Calculated results with some random noise added

β-Ga2O3 (space group C2/m), Mg_Ga-H_i complex by approximate HSE06 => energy of the +1/0 transition above the valence band top 0.21 eV
wurtzite AlN, Li_Al-V_N pair by approximate HSE06 => -1/-2 level relative to the VBM 5.44 eV
monoclinic ZrO2, Sc_Zr-Si_Zr pair by approximate HSE06 (remark: some electrons of Sc_Zr–Si_Zr(-2) may be the host's own; some electrons of Sc_Zr–Si_Zr(-3) may be the host's own) => thermodynamic -2/-3 level above the valence band 5.26 eV
Hf0.5Zr0.5O2 in hafnia's polar orthorhombic form, with Hf and Zr in alternate (001) planes, single Sc atom replacing Hf as a nearest neighbour of Ga substituting for Hf by approximate HSE06 (remark: the host may rearrange around Ga_Hf–Sc_Hf(0)) => 0/-2 level relative to the VBM 1.22 eV
monoclinic HfO2, first-neighbour pair formed by a single Sc atom replacing Hf and Al on the Hf sublattice by approximate HSE06 (remark: the host may rearrange around Al_Hf–Sc_Hf(0)) => 0/-2 charge-state transition energy above the VBM 1.2 eV
HfSiO4 (space group I41/amd), F_O-Ti_Hf pair by approximate HSE06 => energy of the -1/-3 transition above the valence band top 6.68 eV
4H-SiC, complex of substitutional scandium on the silicon sublattice and an extra, interstitial hydrogen atom by approximate HSE06 => transition level above valence band (0/-2) 2.29 eV
bixbyite Y2O3, H atom at an interstitial site beside a H atom at an interstitial site by approximate HSE06 => thermodynamic charge transition level (0/-2) from the valence band 4.24 eV